Surrogate-model predictions

Pd₄S (110)/tetragonal MoO₂ (101) interface
functional: estimated r²SCAN+rVV10
work of separation: 2.1 J m-2

YVO₄ (100) with a Ba (110) overlayer
functional: estimated r²SCAN+rVV10
remark: this method failed a lab check: a work of adhesion's change between two substrates
work of separation: 1.2 J m-2

Ti₃O (0001)/PtSn₂ (111) interface
functional: estimated r²SCAN+rVV10
work of separation: 2.8 J m-2

InTe (100)/PbBrF (001) interface
functional: estimated r²SCAN+rVV10
remark: this method failed a lab check: work of separation
work of separation: 0.4 J m-2

P42/mnm SnO2(110) on Fm-3m KBr(100)
functional: estimated r²SCAN+rVV10
work of separation: 0.5 J m-2

BeTe (110)/NaCl (100) interface
functional: estimated r²SCAN+rVV10
work of separation: 0.2 J m-2

CoGe₂ (110)/Re (10-10) interface
functional: estimated r²SCAN+rVV10
work of separation: 4.3 J m-2

TaN (10-11) [P-62m]/TiAl₃ (001) interface
functional: estimated r²SCAN+rVV10
work of separation: 3.6 J m-2